Surrogate-model predictions

α-Al2O3, B on Al's site next to interstitial Cu
functional: estimated HSE06
remark: shallow levels aren't counted
ε(+2/+1) above the valence band maximum: 2.89 eV

MgO in Fm-3m, Na interstitial with charge +1, rock-salt
functional: ML-r2SCAN
hopping barrier for long-range diffusion: 1.18 eV

cubic diamond (C), O replacing a C atom beside Ni in place of one C atom
functional: surrogate HSE06
remark: shallow levels aren't counted
E(-1/-2) − E_VBM: 4.23 eV

bulk hexagonal BN, diffusing Cr interstitials with charge +3
functional: surrogate HSE06
migration barrier: 0.88 eV

bixbyite In2O3, 1NN complex of the Mg-on-In substitution with interstitial Li
functional: ML-predicted HSE06
binding energy (positive if they attract) (Mg_In(0) + Li_i(+1) → Mg_In–Li_i(+1)): 0.25 eV

SiC, interstitial Ni atom, q = +2, 3C
functional: ML-estimated r2SCAN
migration barrier: 2.79 eV

rhombohedral LaAlO3 in R-3c, Be_La-P_La complex
functional: ML-predicted HSE06
complex binding energy, Be_La(-1) + P_La(+2) → Be_La–P_La(+1): 1.06 eV

monoclinic HfO2, single N interstitial adjacent to an extra Li atom between lattice sites
functional: surrogate HSE06
binding energy of the pair in charge state +3: -0.17 eV

tetragonal GeO2, complex of Na on the Ge sublattice and the P-on-O substitution at nearest-neighbour separation
functional: ML-estimated HSE06
fixed-charge binding energy for Na_Ge(-3) + P_O(-1) → Na_Ge–P_O(-4): -1.15 eV

monoclinic ZrO2 in P21/c, complex of a single As atom replacing Zr and one S atom in place of a host O atom at nearest-neighbour separation
functional: estimated HSE06
remark: shallow levels aren't counted
ε(+1/-1) above the valence band maximum: 3.38 eV

zinc-blende InP, B_In-O_P complex
functional: estimated HSE06
remark: shallow levels aren't counted
transition level above valence band (0/-1): 1.29 eV

zinc-blende ZnTe, +2 state of Mo in interstitial configuration
functional: ML-predicted r2SCAN
activation energy for migration: 0.76 eV